A machine-learned model estimated all of the following values to approximate the stated functional; they are not calculations or measurements. Some random noise has been added.

System: CuZn(110) deposited over an amount of S equivalent to 0.44 ML on Ni<sub>2</sub>B(101) (remark: this method has passed no lab check, and failed one on pairs that react); functional: estimated r2SCAN+rVV10; relaxed separation work (lower of the values for leaving the impurity on the film or on the substrate): 1.5 J m⁻².
The impurity-modified work of separation for the Ta(110)/Ti<sub>2</sub>N(111) boundary decorated with 9.3 atoms/nm² of O (remark: not checked against measurements), according to estimated DFT (r2SCAN), is about 1.7 J m⁻².
System: Pb(111) in contact with MoSi<sub>2</sub>(001) across an interface containing S at 1/3 monolayer coverage (remark: not checked against measurements); functional: estimated DFT (r2SCAN); interfacial work of separation: 0.4 J m⁻².
The estimated r2SCAN+rVV10 number for the work of adhesion (energy per area to part the interface into relaxed surfaces, leaving the impurity where the energy is lower) of the Al<sub>3</sub>Sc(111)/B-terminated HfB<sub>2</sub>(0001) interface after the addition of 3.6e14 N atoms per square centimetre (remark: this method has passed no lab check, and failed one on pairs that react) is about 2.96 J m⁻².
The work of separation after relaxation for NiAl(110) bonded to HfN(001) with F impurities at 3.3e14 cm⁻² in between (remark: not checked against measurements), according to estimated DFT (r2SCAN), is 0.55 J m⁻².
Modelling the Pd(001)/Y<sub>2</sub>O<sub>3</sub>(110) interface after the addition of 3.8 Mn atoms per square nanometre (remark: not checked against measurements) with estimated DFT (r2SCAN), one finds that the work of adhesion (energy per area to part the interface into relaxed surfaces, leaving the impurity where the energy is lower) is 1.37 J m⁻².
Result for Al<sub>3</sub>Sc(111) bonded to Ti-terminated TiB<sub>2</sub>(0001) with B at a coverage of 0.81 ML in between (remark: not checked against measurements), estimated DFT (r2SCAN) level, work of separation after relaxation: about 3.2 J m⁻².
Within estimated DFT (r2SCAN), the film-substrate work of separation (including relaxation, with the impurity remaining on the surface where it is more stable) for a layer of TiN(001) on a substrate of ε-TaN-structured TaN(10-11) with H at 7.2 atoms per nm² sandwiched between them (remark: not checked against measurements) comes to 0.7 J m⁻².
For the interface between Ag(111) and OsO<sub>2</sub>(101) containing 6.1 atoms of C per square nanometre (remark: not checked against measurements), estimated DFT (r2SCAN) gives the relaxed work of separation as 0.41 J m⁻².
Estimated r2SCAN+rVV10 puts the impurity-modified work of separation for MgO(001) covered first with N at a dose of 5.1e14 cm^-2 and then with Al(001) (remark: this method failed a lab check: a work of adhesion's change between two substrates) at about 0.9 J m⁻².
